Surrogate-model predictions

ML-estimated HSE06 predicts that the La_B-Ni_i complex in bulk hexagonal BN has a binding energy of the pair in charge state +2 of 0.89 eV.
estimated HSE06 predicts that Te on O's site next to Y on Hf's site in polar orthorhombic HfO2 has a binding energy for all-neutral constituents of 1.62 eV.
surrogate HSE06 gives the Cl_i-K_i complex in wurtzite GaN a binding energy (positive if they attract) (between neutral defects) of 1.45 eV.
ML-predicted HSE06 gives the first-neighbour pair formed by Ga at a site normally held by Si and a single Mn interstitial in 4H-SiC a binding energy (attraction positive) for Ga_Si(-1) + Mn_i(+2) → Ga_Si–Mn_i(+1) of 1.41 eV.
ML-HSE06 gives the B_Al-Be_Al pair in alpha-Al2O3 in R-3c a binding energy for E_F pinned at mid-gap of 0.14 eV.
ML-HSE06 predicts that Ge at a site normally held by Si as a nearest neighbour of an extra Cu atom between lattice sites in α-quartz SiO2 has a binding energy of the complex formed via Ge_Si(0) + Cu_i(+2) → Ge_Si–Cu_i(+2) of 0.04 eV.
ML-HSE06 gives a nearest-neighbor pair of zinc replacing a gallium atom and a Mo_Ga substitution in zinc-blende GaAs a neutral-state association energy of 1.09 eV.
ML-predicted HSE06 predicts that a complex of a single Ca atom replacing In and Cu at an interstitial site at nearest-neighbour separation in bixbyite In2O3 has a charge-neutral pair binding energy of 2.76 eV.
estimated HSE06 predicts that Ag on Si's site next to interstitial vanadium (V, which isn't a vacancy) in diamond cubic Si in Fd-3m has a pair binding energy (energy cost of separating the pair) for Ag_Si^× + vanadium_i^•• → (Ag_Si-vanadium_i)^•• of 1.06 eV.